Task: estimate the ML-r2SCAN+rVV10 result for the (001) Sn2Sr3O7 surface in No. 139.
Answer: ionization potential 4.5 eV

Q: What does ML-r2SCAN+D4 give for the (100) BiOI surface in No. 129?
A: The ionization potential is 6.1 eV.

Task: estimate the ML-r2SCAN meta-GGA result for the (110) HfGd3O5N surface in No. 36.
Answer: ionization potential 4.4 eV

Task: estimate the ML-r2SCAN+rVV10 result for the (001) CdMgTeS surface in No. 14.
Answer: ionization potential 6.0 eV

Q: What does ML-r2SCAN meta-GGA give for the (110) surface of LiCa2GaSe4 in I-42m?
A: The ionization potential is 5.1 eV.

Task: estimate the ML-r2SCAN meta-GGA result for the (010) surface of Ga3WN5 in Cmc21.
Answer: ionization potential 5.9 eV

Task: estimate the ML-r2SCAN meta-GGA result for the (111) ReAg3O4Te surface in No. 198.
Answer: ionization potential 5.8 eV

Q: What does ML-r2SCAN meta-GGA give for the (01-12) Sr3LiSbO6 surface in No. 167?
A: The ionization potential is 3.7 eV.

Q: What does ML-r2SCAN meta-GGA give for the (100) surface of Ba3Hf2O7 in Cmc21?
A: The ionization potential is 3.9 eV.

Q: What does ML-r2SCAN+rVV10 give for the (103) ScLaRb2S4 surface in No. 82?
A: The ionization potential is 4.6 eV.

Task: estimate the ML-r2SCAN+D4 result for the (011) surface of NpO3 in P-1.
Answer: ionization potential 7.3 eV

Task: estimate the ML-r2SCAN+rVV10 result for the (001) GeSiH3 surface in No. 12.
Answer: ionization potential 5.5 eV

Q: What does ML-r2SCAN meta-GGA give for the (110) surface of Sr2ScTaSi2O10 in P-1?
A: The ionization potential is 6.4 eV.

Task: estimate the ML-r2SCAN+rVV10 result for the (010) SnIn2CaN4 surface in No. 7.
Answer: ionization potential 4.5 eV

Q: What does ML-r2SCAN+rVV10 give for the (011) SnIn2Se5 surface in No. 20?
A: The ionization potential is 6.0 eV.

Task: estimate the ML-r2SCAN meta-GGA result for the (001) C27H27NO4 surface in No. 1.
Answer: ionization potential 5.0 eV